## bilayer CrTe
ML-r2SCAN+rVV10 results
remark: this method failed a lab check
ideal work of separation: 0.410 J m-2

## bilayer NiC4N2H4Cl2
ML-r2SCAN+rVV10 results
remark: this method failed a lab check
ideal work of separation: 0.298 J m-2

## bilayer NaTi2O2Br6
ML-r2SCAN+rVV10 results
remark: this method failed a lab check
ideal work of separation: 0.225 J m-2

## two-layer HfNBr slab
ML-r2SCAN+rVV10 results
remark: this method failed a lab check
ideal work of separation: 0.254 J m-2

## two-layer VAgP$_{2}$Se$_{6}$ slab
ML-r2SCAN+rVV10 results
remark: this method failed a lab check
ideal work of separation: 0.263 J m-2

## two-layer NbRuTe$_{4}$ slab
ML-r2SCAN+rVV10 results
remark: this method failed a lab check
ideal work of separation: 0.372 J m-2

## two-layer Ge$_{2}$PSe$_{2}$ slab
ML-r2SCAN+rVV10 results
remark: this method failed a lab check
ideal work of separation: 0.303 J m-2

## two-layer ThS$_{3}$ slab
ML-r2SCAN+rVV10 results
remark: this method failed a lab check
ideal work of separation: 0.279 J m-2

## bilayer VO(OH)2
ML-r2SCAN+rVV10 results
remark: this method failed a lab check
ideal work of separation: 0.933 J m-2

## two-layer Cu$_{3}$Se$_{2}$O$_{6}$Br$_{2}$ slab
ML-r2SCAN+rVV10 results
remark: this method failed a lab check
ideal work of separation: 0.257 J m-2

## bilayer PdCl2
ML-r2SCAN+rVV10 results
remark: this method failed a lab check
ideal work of separation: 0.258 J m-2

## bilayer TaOF3
ML-r2SCAN+rVV10 results
remark: this method failed a lab check
ideal work of separation: 0.387 J m-2